# Neural-network predictions for real and hypothetical materials (not first-principles results)

crystal & symmetry & case & theory & heat of solution ΔH$_{sol}$ from the pure element [eV] \\
\hline
Sb & R$\bar{3}$m, No. 166 & dilute-limit Pd incorporation & ML-r2SCAN+rVV10 & 0.13 \\
Zr & P6$_{3}$/mmc, No. 194 & dilute-limit P incorporation & ML-DFT (r2SCAN) & -1.48 \\
Mo & - & dilute-limit Ag incorporation & ML-DFT (r2SCAN) & 1.98 \\
Pd & - & dilute-limit Co incorporation & ML-DFT (r2SCAN) & -0.13 \\